Learned estimates of DFT results for possibly hypothetical materials (not first-principles results):

| formula | symmetry | case | method | remark | result |
|---|---|---|---|---|---|
| LaSiF7 | P21/m | - | ML-HSE06 hybrid DFT | - | estimated band gap 9.56 eV |
| RbAl(IO3)4 | P-1 | - | ML-HSE06 hybrid DFT | - | estimated band gap 4.84 eV |
| BaMg3(CO3)4 | R32 | (10-11) face | ML-r2SCAN meta-GGA | - | surface energy 0.64 J/m2 |
| a-Ge28Sb72 | - | - | ML-r²SCAN+D3 | a learned potential made the glass | formation energy 0.01 eV/atom |
| Sr2CaO3 | P-3m1 | Ba incorporated on the Ca sublattice | ML-DD-RSH-CAM | further charges may be stable | transition level above valence band (0/-1) 6.36 eV |
| MnSn | P213 | (201) face | ML-RPBE | - | adsorption energy of C by RPBE 2.58 eV |
| Li6IrO6 | R-3 | (3-1-21) surface | ML-r2SCAN meta-GGA | - | ionization energy 4.56 eV |
| KNaRb2Te4 | I4mm | - | ML-HSE06 hybrid DFT | - | estimated band gap 1.08 eV |